Estimated by a model fitted to DFT

Calculations on Cu(110) grown on CdSnAs2(101) with ML-r2SCAN+rVV10 (remark: this method failed a lab check: work of separation) yield a separation work of 1.6 J m⁻².
With ML-r2SCAN+rVV10, we obtain for I4/mcm Mo5Ge3(100) on Fm-3m Pd(100) a separation work of 3.6 J m⁻².
With ML-r2SCAN+rVV10, we obtain for cubic CdS(111)A grown on rhombohedral Ga2O3(0001) a separation work of 0.6 J m⁻².
Calculations on MgGeN2(100) grown on ZnSiO3(110) with ML-r2SCAN+rVV10 yield a separation work of 1.6 J m⁻².